Calculated results with some random noise added

At the approximate HSE06 level, Sc on Hf's site next to Ta on Hf's site in polar orthorhombic HfO2 (remark: some electrons of Sc_Hf–Ta_Hf(-6) may be the host's own; Sc_Hf–Ta_Hf(-6) may not be converged; some electrons of Ta_Hf(-5) may be the host's own; Ta_Hf(-5) may not be converged) shows a pair binding energy at total charge -6 of -0.95 eV.